{"formula": "lanthanum nickel copper phosphide (LaNiCuP2)", "sg": "I-4m2, No. 119", "xc": "ML-DFT-r2SCAN", "√⟨v_F²⟩ [×10⁵ m/s]": 4.67}
{"formula": "Fe3Ag6Al", "sg": "P21/m", "xc": "ML-DFT-r2SCAN", "√⟨v_F²⟩ [×10⁵ m/s]": 5.71}
{"formula": "cobalt nickel silicide (Co3NiSi4)", "sg": "Fmm2, No. 42", "xc": "ML-DFT-r2SCAN", "√⟨v_F²⟩ [×10⁵ m/s]": 4.01}
{"formula": "CaPd7Ga5", "sg": "Imm2", "xc": "ML-DFT-r2SCAN", "√⟨v_F²⟩ [×10⁵ m/s]": 4.89}